Approximate values from a learned model for materials that may not exist:

[ML-r2SCAN+rVV10] SrCl₂(111)/YAlO₃(110) interface (remark: this method failed a lab check): work of separation per unit area = 0.87 J/m^2
[ML-r2SCAN+rVV10] Pm-3m HfRu(100) on P42/mbc SeO2(100) (remark: this method failed a lab check): work of separation per unit area = 5.29 J/m^2
[ML-r2SCAN+rVV10] SrSn(010)/Li₂ZrF₆(101̄1) interface (remark: this method failed a lab check): work of separation per unit area = 0.52 J/m^2
[ML-r2SCAN+rVV10] CaZrO₃(100)/Ni₂Ge(100) interface (remark: this method failed a lab check): work of separation per unit area = 1.58 J/m^2
[ML-r2SCAN+rVV10] Immm Na2PtO2(010) on Cmce LaOS(110) (remark: this method failed a lab check): work of separation per unit area = 0.97 J/m^2
[ML-r2SCAN+rVV10] F-43m ZrCoBi(110) on Pm-3m SrMnO3(111) (remark: this method failed a lab check): work of separation per unit area = 2.76 J/m^2
[ML-r2SCAN+rVV10] SrO(100)/TiO₂(100) (P4₂/mnm) interface (remark: this method failed a lab check): work of separation per unit area = 0.45 J/m^2
[ML-r2SCAN+rVV10] Fm-3m GdSb(100) on Fm-3m GeZr(100) (remark: this method failed a lab check): work of separation per unit area = 1.33 J/m^2
[ML-r2SCAN+rVV10] SrMg₂N₂(101̄1)/Ba₂SnO₄(001) interface (remark: this method failed a lab check): work of separation per unit area = 0.96 J/m^2
[ML-r2SCAN+rVV10] NdB₆(111)/FeAl₃Si₂(110) interface (remark: this method failed a lab check): work of separation per unit area = 1.76 J/m^2
[ML-r2SCAN+rVV10] Cmc21 WP2(010) on P42/mnm TaO2(100) (remark: this method failed a lab check): work of separation per unit area = 1.09 J/m^2
[ML-r2SCAN+rVV10] SiB₃(110)/ZrSiO₄(100) interface (remark: this method failed a lab check): work of separation per unit area = 1.50 J/m^2
[ML-r2SCAN+rVV10] Fm-3m PbS(100) on P4/nmm CaHBr(001) (remark: this method failed a lab check): work of separation per unit area = 0.28 J/m^2
[ML-r2SCAN+rVV10] I4/mmm Sr4P2O(001) on C2/m NbAs2(20-1), fit 2 (remark: this method failed a lab check): work of separation per unit area = 1.06 J/m^2
[ML-r2SCAN+rVV10] YCuS₂(100)/Rb₂O(110) interface, coincidence cell 3 (remark: this method failed a lab check): work of separation per unit area = 1.08 J/m^2
[ML-r2SCAN+rVV10] InGaAs₂(100) [zincblende (110)]/BaS₃(100) interface (remark: this method failed a lab check): work of separation per unit area = 0.79 J/m^2
[ML-r2SCAN+rVV10] KZnF₃(110)/hexagonal BN(0001) interface (remark: this method failed a lab check): work of separation per unit area = 0.25 J/m^2
[ML-r2SCAN+rVV10] Cu₂CdSnS₄(001)/ZnTiO₃(101̄4) interface (remark: this method failed a lab check): work of separation per unit area = 0.53 J/m^2
[ML-r2SCAN+rVV10] PaAs(100)/TiSi(210) interface (remark: this method failed a lab check): work of separation per unit area = 2.05 J/m^2
[ML-r2SCAN+rVV10] V₂O₅(001)/BAs(111)B interface (remark: this method failed a lab check): work of separation per unit area = 1.27 J/m^2
[ML-r2SCAN+rVV10] Sc₂C(011̄1)/MoSe₂(0001) interface (remark: this method failed a lab check): work of separation per unit area = 1.04 J/m^2
[ML-r2SCAN+rVV10] hexagonal Co(0001)/AgCd₂GaS₄(100) interface (remark: this method failed a lab check): work of separation per unit area = 1.57 J/m^2
[ML-r2SCAN+rVV10] CdCN₂(011̄2)/RbYS₂(101̄1) interface (remark: this method failed a lab check): work of separation per unit area = 0.49 J/m^2
[ML-r2SCAN+rVV10] Ti₅Si₄(101)/Ge(110) interface (remark: this method failed a lab check): work of separation per unit area = 2.56 J/m^2